Machine-learning estimates, not calculations

| compound | functional | remark | work of separation [J/m²] |
|---|---|---|---|
| Fm-3m Ir2P(110) on P42/mnm NiF2(100) | ML-r2SCAN+rVV10 | this method failed a lab check: work of separation | 0.62 |
| L12 TmIn3 (100) on top of cubic HfO2 (111) | ML-r2SCAN+rVV10 | this method failed a lab check: work of separation | 1.16 |
| orthorhombic VB (001) on top of MAX-phase Ti2GaN (0001) | ML-r2SCAN+rVV10 | - | 5.09 |
| P63/mmc Ti2InN(0001) on Pm-3n Nb3Pt(110) | ML-r2SCAN+rVV10 | - | 5.13 |
| C2/m Ni3Sn4(100) on C2/m In2Ge2O7(110) | ML-r2SCAN+rVV10 | this method failed a lab check: work of separation | 1.4 |
| R-3 Mo3Te4(10-11) on I4/m Nb5Se4(110) | ML-r2SCAN+rVV10 | - | 0.9 |
| rhombohedral Ti2O3 (01-12) on top of cubic Laves phase YPt2 (110) | ML-r2SCAN+rVV10 | - | 2.14 |
| hexagonal Zr (0001) on top of tetragonal Hf2Si (211) | ML-r2SCAN+rVV10 | - | 3.76 |
| hexagonal BN (0001) on top of orthorhombic Ca3SiO (110) | ML-r2SCAN+rVV10 | - | 0.4 |
| hexagonal WC (11-20) on top of cubic SrHg (100) | ML-r2SCAN+rVV10 | - | 2.17 |
| P63/mmc Ti2GaC(0001) on P-3m1 Sc2C(01-11) | ML-r2SCAN+rVV10 | - | 3.17 |
| cubic CoAl (110) on top of β-Co (110) | ML-r2SCAN+rVV10 | - | 3.91 |
| face-centered cubic Pt (100) on top of orthorhombic Na2PtO2 (010) | ML-r2SCAN+rVV10 | this method failed a lab check: work of separation | 1.71 |
| V(110) on Sc-ended ScB2(0001) (aluminium diboride structure) | ML-r2SCAN+rVV10 | this method has passed no lab check, and failed one on pairs that react | 3.6 |
| cubic ZrB12 (100) on top of M'-type GdTaO4 (001) | ML-r2SCAN+rVV10 | this method failed a lab check: work of separation | 2.05 |
| cubic ZrC (100) on top of monoclinic ScTaO4 (110) | ML-r2SCAN+rVV10 | this method failed a lab check: work of separation | 1.37 |